Task: estimate the ML-r²SCAN+rVV10 result for a body-centered tetragonal In(101)/trigonal TiS$_2$(0001) junction (remark: this method failed a lab check).
Answer: separation work 0.74 J/m²

Task: estimate the ML-r²SCAN+rVV10 result for a hexagonal Nb$_4$AlC$_3$(0001)/cubic ZnGa$_2$O$_4$(100) junction (remark: this method failed a lab check).
Answer: separation work 3.41 J/m²

Q: What does ML-r²SCAN+rVV10 give for P21/c PrCuS2(001) on Pnma GeSe(100) (remark: this method failed a lab check)?
A: The separation work is 0.47 J/m².

Task: estimate the ML-r²SCAN+rVV10 result for a cubic Sc$_2$O$_3$(100)/chalcopyrite-type CuPN$_2$(101) junction (remark: this method failed a lab check).
Answer: separation work 1.94 J/m²

Task: estimate the ML-r²SCAN+rVV10 result for a CsCl-type SmRh(111)/tetragonal BaNb$_4$O$_6$(001) junction (remark: this method failed a lab check).
Answer: separation work 2.21 J/m²

Task: estimate the ML-r²SCAN+rVV10 result for Cmcm Pd3S(111) on Pm-3m NdHg(110) (remark: this method failed a lab check).
Answer: separation work 3.00 J/m²

Q: What does ML-r²SCAN+rVV10 give for P4/mmm TiAlN2(001) [rock salt (100)] on P2/c ScNbO4(010) (remark: this method failed a lab check)?
A: The separation work is 2.14 J/m².

Task: estimate the ML-r²SCAN+rVV10 result for a spinel ZnCr$_2$O$_4$(100)/orthorhombic GaO$_2$H(100) junction (remark: this method failed a lab check).
Answer: separation work 1.68 J/m²

Q: What does ML-r²SCAN+rVV10 give for a cubic LaMg$_2$(111)/cubic CuI(110) junction (remark: this method failed a lab check)?
A: The separation work is 1.41 J/m².

Q: What does ML-r²SCAN+rVV10 give for a triclinic HfZrO$_4$(001) [baddeleyite (001)]/trigonal MgBe$_2$N$_2$(0001) junction (remark: this method failed a lab check)?
A: The separation work is 1.44 J/m².

Q: What does ML-r²SCAN+rVV10 give for F-43m GaSb(100) on F-43m GaAs(111)A, fit 2 (remark: this method failed a lab check)?
A: The separation work is 1.75 J/m².

Task: estimate the ML-r²SCAN+rVV10 result for a bcc Na(100)/cubic MgSe$_2$(100) junction (remark: this method failed a lab check).
Answer: separation work 1.67 J/m²

Q: What does ML-r²SCAN+rVV10 give for P42/mnm IrO2(100) on Im-3m Cr(110), fit 2 (remark: this method failed a lab check)?
A: The separation work is 5.28 J/m².

Q: What does ML-r²SCAN+rVV10 give for the strontium fluoride (111)/barium hexafluorostannate (11-20) interface (remark: this method failed a lab check)?
A: The separation work is 0.56 J/m².

Task: estimate the ML-r²SCAN+rVV10 result for an orthorhombic Sr$_2$Sn(100)/cubic BeSe(100) junction (remark: this method failed a lab check).
Answer: separation work 1.17 J/m²

Q: What does ML-r²SCAN+rVV10 give for a hexagonal MoS$_2$(0001)/hexagonal GaS(0001) junction (remark: this method failed a lab check)?
A: The separation work is 0.27 J/m².

Task: estimate the ML-r²SCAN+rVV10 result for P63/mmc Pt2B(10-10) on P6/mmm FeSn(10-10) (remark: this method failed a lab check).
Answer: separation work 2.94 J/m²

Q: What does ML-r²SCAN+rVV10 give for I4/mcm W5Si3(110) on Fm-3m RbH(100) (remark: this method failed a lab check)?
A: The separation work is 1.13 J/m².

Q: What does ML-r²SCAN+rVV10 give for I-42d AgAlS2(101) on Imma BaAg2(011) (remark: this method failed a lab check)?
A: The separation work is 1.32 J/m².

Task: estimate the ML-r²SCAN+rVV10 result for a tetragonal NbTe$_4$(110)/cubic HfO$_2$(110) junction (remark: this method failed a lab check).
Answer: separation work 0.51 J/m²

Q: What does ML-r²SCAN+rVV10 give for an orthorhombic NiSi(001)/orthorhombic PbZrO$_3$(001) junction (remark: this method failed a lab check)?
A: The separation work is 1.88 J/m².

Q: What does ML-r²SCAN+rVV10 give for Cmce CoGe2(110) on I-42d CuInS2(101) (remark: this method failed a lab check)?
A: The separation work is 1.42 J/m².

Q: What does ML-r²SCAN+rVV10 give for Fd-3m HfMo2(100) on P63/mmc LaSeF(10-12) (remark: this method failed a lab check)?
A: The separation work is 2.05 J/m².

Task: estimate the ML-r²SCAN+rVV10 result for a tetragonal ScVO$_4$(101)/L12 NbIr$_3$(100) junction (remark: this method failed a lab check).
Answer: separation work 2.15 J/m²

Q: What does ML-r²SCAN+rVV10 give for a monoclinic YTaO$_4$(001)/orthorhombic FeSe$_2$(001) junction (remark: this method failed a lab check)?
A: The separation work is 0.91 J/m².

Task: estimate the ML-r²SCAN+rVV10 result for a β-BaO$_2$H$_2$(10-1)/tetragonal CaHCl(001) junction (remark: this method failed a lab check).
Answer: separation work 0.35 J/m²

Q: What does ML-r²SCAN+rVV10 give for a cubic InSb(111)A/tetragonal PtS(110) junction, coincidence cell 3 (remark: this method failed a lab check)?
A: The separation work is 1.35 J/m².

Task: estimate the ML-r²SCAN+rVV10 result for a tetragonal CdGeAs$_2$(110)/cubic ErNiSb(110) junction (remark: this method failed a lab check).
Answer: separation work 1.67 J/m²

Task: estimate the ML-r²SCAN+rVV10 result for a SiO$_2$(001) (P4$_1$2$_1$2)/fluorite ThO$_2$(111) junction (remark: this method failed a lab check).
Answer: separation work 2.43 J/m²

Task: estimate the ML-r²SCAN+rVV10 result for Fm-3m Rh(111) on I4/mcm Ir3Si(101) (remark: this method failed a lab check).
Answer: separation work 5.01 J/m²

Task: estimate the ML-r²SCAN+rVV10 result for P4/nmm Bi2OS2(001) on P213 CoSi(100) (remark: this method failed a lab check).
Answer: separation work 1.35 J/m²

Q: What does ML-r²SCAN+rVV10 give for Im-3m Li(100) on I4/mmm HfH2(112) (remark: this method failed a lab check)?
A: The separation work is 1.60 J/m².